Machine-learning estimates, not calculations

Task: estimate the ML-estimated DFT-HSE06 result for a pair made of calcium incorporated on the gallium sublattice and titanium incorporated on the gallium sublattice in zinc blende AsGa.
Answer: pairing energy (isolated defects minus complex) for EF at midgap 0.4 eV

Task: estimate the ML-DFT-HSE06 result for a pair made of a fluorine interstitial and a manganese interstitial in cassiterite (O2Sn).
Answer: pairing energy (isolated defects minus complex) for EF at the VBM 0.24 eV